According to ML-r2SCAN+rVV10, amorphous Hf61La39 oxide (remark: a learned potential made the glass) has a ΔEf of -3.77 eV per atom. According to ML-r2SCAN+U, Ra₂UF₈ (space group C2/m, #12) (remark: without LO-TO splitting) has an ω_max(Γ) of 477 cm^-1. According to ML-r²SCAN, InGaP₂(110) contacted by HfGe₂ has an interface energy of 0.38 J/m^2. At the ML-r²SCAN level, Zr₄Al₃Zn₅Ni₂₄ (space group Pm-3m, #221) shows a K0 of 184 GPa. At the ML-HSE level, melt-quenched amorphous silicon aluminum titanium oxynitride (Al/(Si+Al+Ti) = 0.19, Ti/(Si+Al+Ti) = 0.09, N/(N+O) = 0.33) (remark: a learned potential made the glass) shows a predicted bandgap with tail states of 3.26 eV. At the ML-r2SCAN+rVV10 level, melt-quenched amorphous Nb₀.₄₄Hf₀.₃₅La₀.₁₈Si₀.₀₃O₂.₁₃ (remark: a learned potential made the glass) shows a Young's modulus E of 94 GPa. According to ML-r2SCAN+rVV10 with HSE06 band edges, the tetragonal Ga₂AsP(100) [zincblende (110)]/cubic Si(110) heterojunction, fit 2 has a valence-band offset (Ga₂AsP minus Si) of -0.07 eV. According to ML-r2SCAN with HSE06 band edges, 4H-SiC(000-1) contacted by CoAl (remark: this method failed a lab check) has an n-type SBH of 1.10 eV. According to ML-r²SCAN, Sc3InAl (space group Cmcm) has a plasma frequency of 2.85 eV. At the ML-r²SCAN level, LiMg₃Ti₈Ga₄ (space group R3m, #160) shows a modulus of elasticity in shear of 51 GPa. At the ML-r2SCAN+rVV10 level, melt-quenched amorphous Al₀.₆₉Nb₀.₃₁O₁.₈₁ (remark: a learned potential made the glass) shows a gravimetric density of 3.85 g/cm^3. At the ML-r2SCAN+rVV10 level, cubic AlSb(110) on top of NaCl-type TbTe(100) (remark: this method failed a lab check) shows a W_sep of 0.89 J/m^2. At the ML-RPBE level, the (001) facet of ZrTa₁₂Nb₈In₃ (space group P4/nmm, #129) shows an E_ads(C) from RPBE of 2.47 eV. According to ML-r²SCAN, the Vac_{Ge}⁰ defect in Pt₂Ge (space group I4/mmm, #139) (germanium chemical potential at its upper limit) has a formation energy E_f of 1.80 eV. According to ML-r2SCAN+rVV10 with HSE06 band edges, the CaF2-type NiSi₂(110)/cubic CsHgF₃(100) contact (remark: this method failed a lab check) has an n-type SBH of 0.21 eV. At the ML-HSE level, the (110) facet of BaSn₄Te₅ (space group I4/mmm, #139) (from the bulk band edges) shows an E_vac − E_VBM of 3.92 eV. At the ML-r2SCAN with HSE06 band edges level, Mg vacancy in Cu2MgSiSe4 (space group Pmn21) (in the growth that favours it most) (remark: further charges may be stable) shows an E_form (EF at midgap) of 0.40 eV. According to ML-r2SCAN+rVV10 with HSE06 band edges, a RuAl(110) coating on NaTaO₃(001) has an n-type SBH of 0.34 eV. At the ML-HSE level, the Se_{Hg} defect in Ag₂HgGeSe₂S₂ (space group Fmm2, #42) (remark: further charges may be stable) shows an ε(+/0) − Ev of 0.23 eV. According to ML-r2SCAN+rVV10 with HSE06 band edges, a Ni(111) coating on NaF(001) has an n-type SBH of 4.02 eV. According to ML-r2SCAN+rVV10, monolayer MoSi2N4 on TiTe2 has an energy per unit area to separate the interface into unrelaxed slabs of 0.28 J/m^2. According to ML-HSE, the (001) facet of ZnAlSiP₃ (space group Cm, #8) (from the bulk band edges) has an E_vac − E_VBM of 5.46 eV. At the ML-r2SCAN+rVV10 level, amorphous Ga84La9Mg7 oxide (remark: a learned potential made the glass) shows a Young's modulus E of 109 GPa. At the ML-r2SCAN+rVV10 level, melt-quenched amorphous Ca₀.₅Zr₀.₂₈Hf₀.₁₃Si₀.₀₉O₁.₅ (remark: a learned potential made the glass) shows a Young's modulus E of 96 GPa. According to ML-r2SCAN+rVV10, the (02-21) surface of MnCr3Se8 (space group R-3m) has a γ_surf of 0.59 J/m^2. According to ML-r2SCAN with HSE06 band edges, the F_{Te} defect in Be₅Te₃S₂ (space group I-4m2, #119) (remark: further charges may be stable) has an ε(+/0) − Ev of 1.93 eV. At the ML-r2SCAN+rVV10 with HSE06 band edges level, a K(110) coating on AlF₃(10−10) shows an n-type SBH of 1.66 eV. According to ML-HSE, interstitial Sc in ScSi3N5 (space group P21/m) (remark: further charges may be stable) has an ε(+/0) − Ev of 3.64 eV. At the ML-r²SCAN level, Li2SrP2O7 (space group I4/mmm) shows a static dielectric constant of 8.6. At the ML-r2SCAN+rVV10 level, the (120) facet of Rb₃TaTe₄ (space group Pnma, #62) shows a γ_surf of 0.24 J/m^2. At the ML-r2SCAN+U level, the (010) facet of AcV₃B₆Mo₃O₂₁ (space group P-1, #2) shows a γ_surf of 1.14 J/m^2. According to ML-r²SCAN, paired B-on-Co and Co-on-B antisites in TaCo₂B (space group P2₁/c, #14) (charge: 0) has an E_f (close antisite pair) of 3.10 eV.